- Si29.2Al5.6O61.9N3.3 glass: ML-r2SCAN+rVV10 (remark: a learned potential made the glass) formation energy -2.86 eV/atom
- amorphous Se25Si7Te68: ML-r2SCAN+D3 (remark: a learned potential made the glass) estimated gap without tail states 1.00 eV
- R-3c AlF3(01-12) deposited on Immm CsO(010): ML-r2SCAN+rVV10 (remark: this method failed a lab check) work of separation 0.68 J/m²
- ZrV2O5 [Cc]: ML-r2SCAN+U bulk modulus 198 GPa
- Zn3Ni12Mo(01-12) surface [P3m1, #156]: ML-r2SCAN meta-GGA work function 4.81 eV
- Fm-3m Xe(100) deposited on P-4m2 AlInP2(112) [zincblende (110)]: ML-r2SCAN+rVV10 (remark: this method failed a lab check) work of separation 0.15 J/m²
- Bi2CaSb2O9 [Cmc21, #36], Sb vacancy (VSb): ML-DD-RSH-CAM (remark: further charges may be stable) transition level above valence band (0/-1) 2.12 eV
- barium zirconium oxide [P63/mmc, #194], migration of the Ba interstitial, ion charge: 2, path: the easiest: ML-r2SCAN+U on a learned potential's paths migration barrier 0.78 eV
- Ag(001) on Ti-ended CaTiO3(010) (orthorhombic perovskite structure): ML-r2SCAN+rVV10 with HSE06 band edges electron barrier 0.34 eV
- CdSe1−xTex (x = 0.3125)/Hg0.1875Zn0.5625Mg0.25S heterojunction, coherently strained to (001)-oriented ZnTe: ML-HSE06 + SOC (remark: this method failed a lab check) electron barrier from the first layer into the second 0.24 eV
- YCu2/BP(001) interface: ML-r2SCAN meta-GGA interface energy 0.01 J/m²
- P63/mmc Hf(10-11)/P6322 SrTa4O11(11-20) interface: ML-r2SCAN+rVV10 with HSE06 band edges (remark: this method failed a lab check) electron barrier 0.57 eV